Surrogate-model predictions

When the complex formed by a substitutional P impurity at the O site and a substitutional Al impurity at the Ga site in beta-Ga2O3 is calculated with estimated HSE06 (remark: shallow levels aren't counted), the (3+/+) thermodynamic transition level above the valence band edge is 1.89 eV.
When the complex formed by a substitutional Mn impurity at the Hf site and a substitutional Al impurity at the Zr site in ordered Hf0.5Zr0.5O2 in Pc (an ordered alloy) is calculated with ML-estimated HSE06, the pairing energy (positive means attraction) for Al_Zr⁻ + Mn_Hf⁰ ⇌ (Al_Zr–Mn_Hf)⁻ is 0.19 eV.
We ran ML-predicted r²SCAN on interstitial Mg diffusion in La2O3 in P-3m1 (hexagonal, neutral charge state) and found that its migration barrier is 1.21 eV.
When the complex formed by a Be interstitial and a substitutional Sr impurity at the Zr site in monoclinic ZrO2 in P21/c is calculated with ML-predicted HSE06, the pairing energy (positive means attraction) for neutral pair from neutral constituents is 7.14 eV.
When the complex formed by a Cl interstitial and a substitutional Ge impurity at the Ga site in GaN is calculated with estimated HSE06 (remark: shallow levels aren't counted), the (2+/+) thermodynamic transition level below the conduction band edge is 1.39 eV.
When interstitial Mn diffusion in InP (1+ charge state) is calculated with ML-HSE06, the migration barrier is 0.67 eV.
When the complex formed by a substitutional P impurity at the C site and a substitutional B impurity at the C site in beta-SiC is calculated with surrogate HSE06, the pairing energy (positive means attraction) for E_F = E_v + E_g/2 is 0.52 eV.
When the complex formed by a Fe interstitial and a substitutional Mn impurity at the Zn site in InGaZnO4 in P2/m (an ordered alloy) is calculated with surrogate HSE06, the pairing energy (positive means attraction) for Mn_Zn⁰ + Fe_i²⁺ ⇌ (Mn_Zn–Fe_i)²⁺ is 0.36 eV.
When interstitial F diffusion in Ag is calculated with surrogate r²SCAN, the migration barrier is 0.33 eV.
We ran ML-predicted HSE06 on migration of the Si_O–Va_O pair in HfO2 in Pca21 (polar orthorhombic, 2- charge state) and found that its migration barrier is 3.19 eV.
When the complex formed by substitutional Ru and substitutional In in Si is calculated with surrogate HSE06 (remark: shallow levels aren't counted), the (+/0) thermodynamic transition level above the valence band edge is 0.91 eV.
When P on C's site next to Pt on C's site in C in Fd-3m is calculated with ML-estimated HSE06 (remark: shallow levels aren't counted), the (0/-) thermodynamic transition level below the conduction band edge is 2.31 eV.
When Zn on Si's site next to interstitial O in alpha-quartz SiO2 in P3221 is calculated with estimated HSE06, the pairing energy (positive means attraction) for Zn_Si⁰ + O_i⁺ ⇌ (Zn_Si–O_i)⁺ is 2.3 eV.
We ran ML-estimated HSE06 on the complex formed by a Ni interstitial and a substitutional F impurity at the N site in h-BN in P63/mmc (remark: shallow levels aren't counted) and found that its (+/0) thermodynamic transition level above the valence band edge is 2.83 eV.
When the complex formed by a native Zn interstitial and a substitutional F impurity at the O site in ZnO is calculated with estimated HSE06, the pairing energy (positive means attraction) for F_O⁺ + Zn_i²⁺ + 2 e⁻ ⇌ (F_O–Zn_i)⁺ is -0.36 eV.
When Ta on Ce's site next to Zn on Ce's site in ceria (CeO2) in Fm-3m is calculated with ML-estimated HSE06 (remark: shallow levels aren't counted), the (+/0) thermodynamic transition level above the valence band edge is 0.96 eV.
When interstitial Cr diffusion in Si2N2O in Cmc21 (orthorhombic, neutral charge state) is calculated with ML-r²SCAN, the migration barrier is 0.54 eV.
We ran surrogate r²SCAN on migration of the S_N–Va_N pair in AlN (4+ charge state) and found that its migration barrier is 2.83 eV.
When Pd migration by the interstitial mechanism in Al2O3 in C2/m (θ-phase, charge +1) is calculated with ML-estimated r²SCAN, the migration barrier is 0.36 eV.
When interstitial Ta diffusion in ZnTe (5+ charge state) is calculated with ML-r²SCAN, the migration barrier is 1.81 eV.
We ran ML-HSE06 on the complex formed by a substitutional Sr impurity at the W site and a substitutional C impurity at the S site in tungstenite (WS2) in P63/mmc and found that its pairing energy (positive means attraction) for p-type limit, E_F = E_v is 1.42 eV.
We ran estimated HSE06 on interstitial Si diffusion in YOF in R-3m (rhombohedral, 2- charge state) and found that its migration barrier is 1.58 eV.
We ran estimated HSE06 on the complex formed by a N interstitial and a F interstitial in rutile SnO2 in P42/mnm (remark: shallow levels aren't counted) and found that its (0/-) thermodynamic transition level above the valence band edge is 2.57 eV.
We ran estimated HSE06 on the complex formed by a substitutional Sn impurity at the Si site and a substitutional Sn impurity at the Si site in beta-Si3N4 in P63/m (remark: shallow levels aren't counted) and found that its (2-/4-) thermodynamic transition level above the valence band edge is 4.98 eV.